Neural-network predictions for real and hypothetical materials (not calculations).

ML-r²SCAN+rVV10 predicts that monoclinic IrNiTe₄ in P2/m has an interband ε2 (1.5 eV) of 26.5.
ML-r²SCAN predicts that tetragonal Cu₁₁Y in I4₁/amd has an interband ε2 (1.5 eV) of 14.7.
ML-r²SCAN gives cubic FeNiPTi in F4̄3m an interband ε2 (1.5 eV) of 20.6.
ML-r²SCAN gives La2ZrIr3PdRu2 in P-3m1 an interband ε2 (1.5 eV) of 35.5.